Within ML-r²SCAN+rVV10, monoclinic Tl₂LaAcS₄ in P2/m is found to have a shear modulus of 20.9 GPa.
Within ML-r2SCAN meta-GGA, cubic B₂AsP in Fd-3m is found to have a shear modulus of 156 GPa.
hexagonal NaLiTe in P6₃/mmc was studied in ML-r²SCAN+rVV10, where its shear modulus equals 17.8 GPa.
trigonal MnCo₄Ni₂B₅ in P-3m1 was studied in ML-r2SCAN meta-GGA, where its shear modulus equals 99 GPa.
orthorhombic Sr₃AlO₅ in Pnma was studied in ML-r2SCAN meta-GGA, where its shear modulus equals 38.8 GPa.
Within ML-r2SCAN meta-GGA, orthorhombic Tb₂Ti₃O₉ in Pnnm is found to have a shear modulus of 99 GPa.
cubic Li₂TiIn in Fm-3m was studied in ML-r2SCAN meta-GGA, where its shear modulus equals 34.5 GPa.
Ni2GeS6 in P-3 was studied in ML-r2SCAN meta-GGA, where its shear modulus equals 42.2 GPa.
hexagonal Th₃HfTe₄ in P-6m2 was studied in ML-r2SCAN meta-GGA, where its shear modulus equals 37.9 GPa.
monoclinic Zn₂(SeO₄)(TeO₃) in P2₁ was studied in ML-r2SCAN meta-GGA, where its shear modulus equals 25.4 GPa.
Within ML-r2SCAN meta-GGA, InFe2TcC in Cm is found to have a shear modulus of 77 GPa.
cubic Cs₂NaMoF₆ in Fm-3m was studied in ML-r²SCAN+U, where its shear modulus equals 22.2 GPa.
tetragonal HfMn₅₆Fe₇Mo₈ in I4/mmm was studied in ML-r2SCAN meta-GGA, where its shear modulus equals 73 GPa.
Within ML-r2SCAN meta-GGA, tetragonal CeIn₂AsPd₈ in P-4m2 is found to have a shear modulus of 40.6 GPa.
Ti5TaC3 in C2/m was studied in ML-r2SCAN meta-GGA, where its shear modulus equals 120 GPa.
Within ML-r2SCAN meta-GGA, triclinic plutonium sesquicarbide in P-1 is found to have a shear modulus of 57 GPa.